According to ML-r²SCAN with hybrid band edges, amorphous Hf2Ho2O7 on GaN (remark: a learned potential made the glass; this method failed a lab check; 4f levels left out) has an electron barrier of 1.70 eV.
According to ML-r²SCAN with hybrid band edges, amorphous Hf0.9B0.1O1.95 on 4H-SiC (remark: a learned potential made the glass; this method failed a lab check) has an electron barrier of 1.00 eV.
According to ML-r²SCAN with hybrid band edges, the a-Zr0.6Ba0.4O1.6/GaN interface (remark: a learned potential made the glass; this method failed a lab check) has an electron barrier of 1.77 eV.
At the ML-r²SCAN with hybrid band edges level, amorphous Al0.8B0.2O0.6N0.6 on InGaAs2 (remark: a learned potential made the glass; this method failed a lab check) shows an electron barrier of 2.81 eV.
At the ML-r²SCAN with hybrid band edges level, the a-Ho0.8Ta0.2O1.7/GaN interface (remark: a learned potential made the glass; this method failed a lab check; 4f levels left out) shows an electron barrier of 1.59 eV.
According to ML-r²SCAN with hybrid band edges, the a-Si0.7B0.3O1.85/4H-SiC interface (remark: a learned potential made the glass; this method failed a lab check) has an electron barrier of 3.39 eV.
At the ML-r²SCAN with hybrid band edges level, amorphous Ba0.6Hf0.4O1.4 on GaN (remark: a learned potential made the glass; this method failed a lab check) shows an electron barrier of 1.60 eV.
At the ML-r²SCAN with hybrid band edges level, the a-La0.6Al0.4O1.09N0.27/Ga2AsSb interface (remark: a learned potential made the glass; this method failed a lab check) shows an electron barrier of 2.17 eV.